Estimates for ideal, clean interfaces

When I41md NbAs(001) covered by P63/mmc Zr(10-10) is calculated with estimated r²SCAN+rVV10, the work of separation is 4.3 J/m².
We ran estimated r²SCAN+rVV10 on Pna21 BiInO3(100) on I-42d CuInSe2(110) and found that its work of separation is 1 J/m².
When P4/nmm LaOCl(001) covered by P-6m2 TaN(11-20) is calculated with estimated r²SCAN+rVV10 (remark: this method failed a lab check: work of separation), the work of separation is 0.7 J/m².
We ran estimated r²SCAN+rVV10 on R-3m PdCoO2(0001) covered by Pm-3m LiTl(111) and found that its work of separation is 3.2 J/m².